1. cubic Mg2Si(111)/cubic AlP(111)A: ML-r2SCAN+rVV10 (remark: this method failed a lab check) work of separation 1.26 J/m²
2. tetragonal Ca2ZnN2(001)/tetragonal CuGaS2(110), lattice match 2: ML-r2SCAN+rVV10 (remark: this method failed a lab check) work of separation 0.91 J/m²
3. Fd-3m ZnAl2O4(100) on Pm-3m PbTiO3(100): ML-r2SCAN+rVV10 (remark: this method failed a lab check) work of separation 2.32 J/m²
4. cubic NdHg(110)/cubic SrN2O6(111): ML-r2SCAN+rVV10 (remark: this method failed a lab check) work of separation 2.49 J/m²
5. cubic ZnSe(110)/rhombohedral Ni3Se2(10-11), lattice match 2: ML-r2SCAN+rVV10 (remark: this method failed a lab check) work of separation 0.50 J/m²
6. Cmcm YGe(001) on Fm-3m HfN(100): ML-r2SCAN+rVV10 (remark: this method failed a lab check) work of separation 1.66 J/m²
7. rhombohedral MgCN2(01-12)/monoclinic Y2SiO5(20-1): ML-r2SCAN+rVV10 (remark: this method failed a lab check) work of separation 1.01 J/m²
8. TiSi2(111) [Fddd]/cubic C(100): ML-r2SCAN+rVV10 (remark: this method failed a lab check) work of separation 3.44 J/m²
9. SiO2(100) [I-42d]/cubic ScF3(110), lattice match 2: ML-r2SCAN+rVV10 (remark: this method failed a lab check) work of separation 2.35 J/m²
10. cubic Ag(111)/rhombohedral Al4C3(0001): ML-r2SCAN+rVV10 (remark: this method failed a lab check) work of separation 0.98 J/m²
11. cubic Ta(110)/tetragonal Cu2CdSnTe4(001): ML-r2SCAN+rVV10 (remark: this method failed a lab check) work of separation 2.51 J/m²
12. R-3m KSmS2(10-14) on I-42d ZnCN2(110): ML-r2SCAN+rVV10 (remark: this method failed a lab check) work of separation 0.59 J/m²